Estimates for ideal, clean interfaces

{"formula": "Immm LiC(101) on P21/c NdCuS2(001)", "xc": "ML-r²SCAN+rVV10", "work of separation [J m⁻²]": 0.49}
{"formula": "Pt(001)/HfO₂(100) (polar orthorhombic hafnia structure) interface", "xc": "ML-r²SCAN+rVV10", "remark": "this method failed a lab check: a work of adhesion's change between two substrates", "work of separation [J m⁻²]": 1.48}
{"formula": "Fm3̄m ScSb(100)/Imm2 Cu₂GeTe₃(121) junction", "xc": "ML-r²SCAN+rVV10", "work of separation [J m⁻²]": 0.66}
{"formula": "P4/mmm NbIr(110) on P63/mmc BaAgP(10-10)", "xc": "ML-r²SCAN+rVV10", "remark": "this method failed a lab check: work of separation", "work of separation [J m⁻²]": 2.13}
{"formula": "P4/mcc TaTe₄(100)/P6̄2m Pt₂Ge(101̄1) junction", "xc": "ML-r²SCAN+rVV10", "work of separation [J m⁻²]": 1.37}
{"formula": "Pa-3 PdAs2(110) on Pm-3m FeCo(110)", "xc": "ML-r²SCAN+rVV10", "work of separation [J m⁻²]": 2.67}
{"formula": "P-62m Pd2Si(11-21) on P42/mnm CoF2(101)", "xc": "ML-r²SCAN+rVV10", "remark": "this method failed a lab check: work of separation", "work of separation [J m⁻²]": 0.92}
{"formula": "I4̄2m Cu₂CdSiTe₄(001)/F4̄3m CdS(100) junction", "xc": "ML-r²SCAN+rVV10", "work of separation [J m⁻²]": 1.18}
{"formula": "R-3m HgIn(01-12) on Pm-3m Ni3Ge(110)", "xc": "ML-r²SCAN+rVV10", "work of separation [J m⁻²]": 3.3}
{"formula": "Fm3̄m CoSi₂(110)/P6₃/mmc GaSe(0001) junction", "xc": "ML-r²SCAN+rVV10", "remark": "this method failed a lab check: work of separation", "work of separation [J m⁻²]": 0.38}
{"formula": "Y(0001)/Mo-terminated Mo₃Si(001) (A15 structure) interface", "xc": "ML-r²SCAN+rVV10", "remark": "this method has passed no lab check, and failed one on pairs that react", "work of separation [J m⁻²]": 3.14}
{"formula": "Mg(0001)/TaN(112̄0) (ε-TaN structure) interface", "xc": "ML-r²SCAN+rVV10", "remark": "this method has passed no lab check, and failed one on pairs that react", "work of separation [J m⁻²]": 2.03}